Estimated by a model fitted to DFT

CuZn(110) on Al-ended Ti3AlC2(0001) (312 MAX structure) / ML-predicted r²SCAN+rVV10 (remark: this method has passed no lab check, and failed one on pairs that react) / work of interfacial separation per unit area 2.63 J/m2
fluorite CaF₂ (110)/cubic RbF (100) interface / ML-predicted r²SCAN+rVV10 / interface separation energy 0.45 J/m2
P63/mmc Zr2InN(0001) on C2/m Nb6C5(021) / ML-predicted r²SCAN+rVV10 / interface separation energy 3.75 J/m2
Fd-3m ZrW2(110) on R-3m RbErS2(10-11) / ML-predicted r²SCAN+rVV10 (remark: this method failed a lab check: work of separation) / interface separation energy 1.53 J/m2
B2 ErMg (111)/tetragonal Hf₂Ge (112) interface / ML-predicted r²SCAN+rVV10 / interface separation energy 3.21 J/m2
cubic Yb (110)/trigonal NiTe₂ (0001) interface / ML-predicted r²SCAN+rVV10 / interface separation energy 2.07 J/m2
orthorhombic Fe₃Al₂Si₄ (021)/cubic Co₂MnSi (111) interface / ML-predicted r²SCAN+rVV10 / interface separation energy 4.42 J/m2
Cu (001)/rock salt-structured CaO (110) interface / ML-predicted r²SCAN+rVV10 (remark: this method failed a lab check: a work of adhesion's change between two substrates) / work of interfacial separation per unit area 1.64 J/m2
trigonal Ti₂O (0001)/cubic BeSe (110) interface / ML-predicted r²SCAN+rVV10 (remark: this method failed a lab check: work of separation) / interface separation energy 2.19 J/m2
orthorhombic Ti₃B₄ (001)/orthorhombic Hf₃AlN (010) interface / ML-predicted r²SCAN+rVV10 / interface separation energy 3.99 J/m2
cubic InP (110)/monoclinic BiSe₂ (100) interface / ML-predicted r²SCAN+rVV10 / interface separation energy 0.88 J/m2
cubic Ca (110)/spinel Mg₂GeO₄ (110) interface / ML-predicted r²SCAN+rVV10 (remark: this method failed a lab check: work of separation) / interface separation energy 2.92 J/m2